| Formula | Space group | System | Theory | Result |
|---|---|---|---|---|
| Ac2CoGeO6 | P21/c | neutral O vacancy, O-rich | ML-r2SCAN+U | formation energy 5.45 eV |
| NbI$_{2}$Br$_{2}$ | Immm, No. 71 | - | ML-r2SCAN+rVV10 | mean lattice thermal conductivity with one isotope of each element at 300 K by the Boltzmann equation in r2SCAN 1.60 W/(m K) |